Estimates, from a fitted model

# ML-estimated v_T [km/s]
Ar₃Nd, 1.41
titanium cobalt oxide (Ti₂CoO), 3.80
zinc yttrium antimonide (Zn₂.₉₉Y₀.₀₁Sb₂), 1.78
lithium thallium iodide (LiTl₂I₃), 1.09
Zn₂As₃S₉, 1.91
tetragonal La₂Sn intermetallic (space group I4/mmm, no. 139), 2.00
Ti0.9S0.1B1.97, 7.4
NaHgClO₄, 1.67
BeSiSb₂, 2.97
zirconium hafnium sulfide (Zr₂HfS), 2.69
Ba0.42Ni4Sb6.1Sn5.9, 2.45
Rh3Co, 3.39
Cu₂Ga₀.₀₉Ge₀.₉₁S₃, 2.63
Be3Ge2, 4.15
cesium zinc chromium selenide (CsZnCrSe₃), 1.76
ScP(PbO₃)₂, 2.53
CdAgSbSe3, 1.47
LuNi0.95Co0.05Sb, 2.58
copper antimonide (CuSb), 1.88
Tm₀.₉₂Gd₀.₀₈ intermetallic, 1.79
lanthanum molybdenum phosphide (LaMoP), 2.66
cobalt tin selenide (CoSnSe₃), 1.88
manganese hafnium cobalt phosphide (Mn₂Hf₁.₆₁Co₀.₃₉P₂), 3.18
cubic SiTa (space group P2₁3, no. 198), 3.19
MgP3Br11, 1.33
Zn₁₃Te₁₀Se₃, 2.10
aluminum tin selenide (AlSnSe₃), 1.82
Co2GeCl, 2.43
monoclinic MnRh₄ intermetallic (space group P2₁/c, no. 14), 3.24
barium titanium aluminum oxide (BaTi₃AlO), 3.09